{"formula": "scandium rhodium germanide Sc4Rh7Ge6", "sg": "Im-3m", "case": "pair of Ge_Rh and Rh_Ge antisite defects, charge: 0", "xc": "ML-r2SCAN", "defect formation energy E_form of a closely spaced antisite pair [eV]": 2.11}
{"formula": "CsZrTiNbO7", "sg": "P-1", "case": "pair of Ti_Cs and Cs_Ti antisite defects, charge: 0", "xc": "ML-r2SCAN", "defect formation energy E_form of a closely spaced antisite pair [eV]": 4.44}
{"formula": "intermetallic HfZn", "sg": "Pm-3m", "case": "pair of Zn_Hf and Hf_Zn antisite defects, charge: 0", "xc": "ML-r2SCAN", "defect formation energy E_form of a closely spaced antisite pair [eV]": 2.37}
{"formula": "intermetallic Zn3ScRh8", "sg": "R3m", "case": "pair of Sc_Zn and Zn_Sc antisite defects, charge: 0", "xc": "ML-r2SCAN", "defect formation energy E_form of a closely spaced antisite pair [eV]": 0.03}
{"formula": "gallium vanadium oxide GaV2O4", "sg": "Fd-3m", "case": "Ga–V exchange defect, charge: 0", "xc": "ML-r2SCAN+U", "defect formation energy E_form of a closely spaced antisite pair [eV]": 1.09}
{"formula": "intermetallic ScTi2Cu6", "sg": "R-3m", "case": "pair of Cu_Sc and Sc_Cu antisite defects, charge: 0", "xc": "ML-r2SCAN", "defect formation energy E_form of a closely spaced antisite pair [eV]": 1.36}
{"formula": "C6H12PN3", "sg": "R3m", "case": "pair of P_H and H_P antisite defects, charge: 0", "xc": "ML-r2SCAN", "defect formation energy E_form of a closely spaced antisite pair [eV]": 2.10}
{"formula": "intermetallic LaTi2Nb2", "sg": "P4/mmm", "case": "pair of Ti_Nb and Nb_Ti antisite defects, charge: 0", "xc": "ML-r2SCAN", "defect formation energy E_form of a closely spaced antisite pair [eV]": -0.13}